ML-r²SCAN+rVV10 shifted to the HSE06 gap gives S10H16BrN3 (space group Cc) a direct absorption onset at α = 1 μm⁻¹ of 3.84 eV.
ML-r²SCAN shifted to the HSE06 gap predicts that K1 Na1 S3 Zr1 (space group No. 12) has a direct absorption onset at α = 1 μm⁻¹ of 3.15 eV.
ML-r²SCAN+U shifted to the HSE06 gap predicts that O5 Pb3 Ti1 (space group No. 63) has a direct absorption onset at α = 1 μm⁻¹ of 3.47 eV.
ML-r²SCAN+rVV10 shifted to the HSE06 gap predicts that Br3 Sb1 Sc1 (space group No. 63) has a direct absorption onset at α = 1 μm⁻¹ of 0.92 eV.
ML-r²SCAN shifted to the HSE06 gap predicts that Bi1 Cs2 F6 Rb1 (space group No. 225) has a direct absorption onset at α = 1 μm⁻¹ of 6.29 eV.
ML-r²SCAN+U shifted to the HSE06 gap gives Ba1 O8 P2 Zn2 (space group No. 14) a direct absorption onset at α = 1 μm⁻¹ of 6.84 eV.
ML-r²SCAN shifted to the HSE06 gap gives Ca2ZnAu4F20 (space group P-1) a direct absorption onset at α = 1 μm⁻¹ of 3.77 eV.
ML-r²SCAN shifted to the HSE06 gap predicts that Cu1 Mg1 Te1 (space group No. 129) has a direct absorption onset at α = 1 μm⁻¹ of 1.36 eV.
ML-r²SCAN shifted to the HSE06 gap+SOC predicts that F4 Ge1 O2 Sn1 (space group No. 2) has a direct absorption onset at α = 1 μm⁻¹ of 4.43 eV.
ML-r²SCAN+rVV10 shifted to the HSE06 gap gives NaKS3 (space group Cm) a direct absorption onset at α = 1 μm⁻¹ of 2.73 eV.
ML-r²SCAN shifted to the HSE06 gap gives Na2 P1 S4 Sb1 (space group No. 10) a direct absorption onset at α = 1 μm⁻¹ of 1.97 eV.
ML-r²SCAN shifted to the HSE06 gap predicts that ScAlV2O8 (space group C2/m) has a direct absorption onset at α = 1 μm⁻¹ of 4.52 eV.
ML-r²SCAN+rVV10 shifted to the HSE06 gap gives Rb2MgPuBr6 (space group Fm-3m) a direct absorption onset at α = 1 μm⁻¹ of 1.43 eV.
ML-r²SCAN shifted to the HSE06 gap predicts that O8 Se2 Si1 (space group No. 15) has a direct absorption onset at α = 1 μm⁻¹ of 5.80 eV.
ML-r²SCAN shifted to the HSE06 gap predicts that Cs2ZnOF2 (space group Cmcm) has a direct absorption onset at α = 1 μm⁻¹ of 4.63 eV.
ML-r²SCAN shifted to the HSE06 gap gives Cu1 La2 S4 (space group No. 14) a direct absorption onset at α = 1 μm⁻¹ of 2.80 eV.
ML-r²SCAN+rVV10 shifted to the HSE06 gap predicts that C4H6NaN3O5 (space group No. 62) has a direct absorption onset at α = 1 μm⁻¹ of 5.59 eV.
ML-r²SCAN shifted to the HSE06 gap predicts that Na3Tl2InSe6 (space group C2/m) has a direct absorption onset at α = 1 μm⁻¹ of 1.55 eV.
ML-r²SCAN shifted to the HSE06 gap predicts that Li2In2GeS6 (space group Cc) has a direct absorption onset at α = 1 μm⁻¹ of 3.42 eV.
ML-r²SCAN+U shifted to the HSE06 gap predicts that BiGaS3 (space group R3c) has a direct absorption onset at α = 1 μm⁻¹ of 2.43 eV.
ML-r²SCAN+rVV10 shifted to the HSE06 gap predicts that C14H18Cl2N2O2Ru (space group No. 9) has a direct absorption onset at α = 1 μm⁻¹ of 3.83 eV.
ML-r²SCAN shifted to the HSE06 gap gives Bi1 La1 Li1 O8 Sc1 (space group No. 8) a direct absorption onset at α = 1 μm⁻¹ of 3.43 eV.
ML-r²SCAN+rVV10 shifted to the HSE06 gap predicts that Br1 I1 Rh2 S2 (space group No. 8) has a direct absorption onset at α = 1 μm⁻¹ of 1.72 eV.
ML-r²SCAN+U shifted to the HSE06 gap predicts that Ba2 Fe2 Ge4 O13 (space group No. 11) has a direct absorption onset at α = 1 μm⁻¹ of 4.20 eV.